Surrogate-model predictions

* P2/c ScTaO4(110) on P42/nmc HfO2(100): ML-r2SCAN+rVV10 work of separation 2.95 J/m^2
* monoclinic TaSe3(10-2) on monoclinic Ta2Te3(20-1): ML-r2SCAN+rVV10 work of separation 0.27 J/m^2
* SiO2(001) (I-42d) on cubic AgSbF6(100): ML-r2SCAN+rVV10 work of separation 1.25 J/m^2
* tetragonal SnO(001) on trigonal Sm2O2S(01-11): ML-r2SCAN+rVV10 work of separation 0.37 J/m^2
* tetragonal NbPd3(001) on cubic RbCl(110): ML-r2SCAN+rVV10 (remark: this method failed a lab check: work of separation) work of separation 0.63 J/m^2
* cubic ZrMo2(111) on AlB2-type ThNi2(0001): ML-r2SCAN+rVV10 work of separation 4.78 J/m^2
* cubic Sr3SnO(100) on rhombohedral IrF3(10-14): ML-r2SCAN+rVV10 (remark: this method failed a lab check: work of separation) work of separation 3.64 J/m^2
* Pm-3m ErMg(110) on F-43m AlSb(110): ML-r2SCAN+rVV10 (remark: this method failed a lab check: work of separation) work of separation 1.81 J/m^2
* fcc Cu(100) on anti-ThCr2Si2-type Gd2BiO2(001): ML-r2SCAN+rVV10 work of separation 2.41 J/m^2
* trigonal Ta2C(01-11) on cubic ZrMo2(110): ML-r2SCAN+rVV10 work of separation 4.21 J/m^2
* full-Heusler Co2FeAl(111) on tetragonal InGaAs2(100) [zincblende (110)]: ML-r2SCAN+rVV10 (remark: this method failed a lab check: work of separation) work of separation 2.7 J/m^2
* Re(0001)/TiC(001) (rock salt type): ML-r2SCAN+rVV10 (remark: this method has passed no lab check, and failed one on pairs that react) work of separation 3.98 J/m^2